Estimates, from a fitted model

# ML-estimated band gap [eV]; ML-estimated thermal conductivity κ [W/(m K)]; ML-estimated volume modulus [GPa]; ML-estimated zero-frequency dielectric constant
Pb₀.₅I₀.₅In₆Te₁₀ is 0.98, 0.61, 24, 21
OsAs₄ is 0.29, 8.1, 140, 25
CuBiPbO₀.₉Se₂.₁ is 0.59, 0.52, 50, 100
Eu6TeSe5 is 2.05, 2.04, 49, 12
RbSbS₃ is 2.15, 1.04, 16, 12
Cu₂CdGeS₁.₄₆Se₂.₅₄ is 1.57, 1.58, 68, 11
Bi₃Zn₂KO₇ is 2.76, 1.27, 50, 21
Mg₀.₁Te₀.₅Pb₀.₉Se₀.₃₅S₀.₁₅ is 0.48, 0.56, 43, 180
Mg₂GaNb₀.₉₅Ta₀.₀₅S₆ is 2.00, 1.31, 53, 13
Ga₂SeO₅ [Aem2, #39] is 4.66, 2.91, 63, 9
Pb₀.₈₄Sr₀.₁₆Se is 0.63, 0.88, 51, 140
Hf₃O₃N₀.₆P₁.₄ is 1.93, 3.80, 170, 19
InZnAsTe is 1.07, 4.63, 53, 13
NdLa₀.₁MnSb₀.₉O is 0.67, 2.91, 65, 22
NiKI₃ is 1.54, 0.76, 16, 7.4
In₀.₀₇Ga₀.₉₃P is 2.24, 29.7, 80, 11
B₂MoBa₆O₁₂ is 3.22, 1.31, 65, 15
Cs₃Sb₀.₂₉Bi₁.₇₁Cl₉ is 3.00, 0.297, 14, 11
Rb5H6(BO2)11 is 6.61, 1.73, 31, 5.2
Mg3H2O4 is 6.27, 10.1, 73, 9
Mo₀.₇Sb₀.₃S₂ is 1.39, 8.4, 46, 25
K₃Ga₂.₉Cr₀.₁Ge₇Se₂₀ is 2.23, 0.77, 24, 10
LiEuSbSe₃ is 1.29, 0.79, 34, 21
AlLi₃Sb₂ is 1.28, 4.62, 36, 15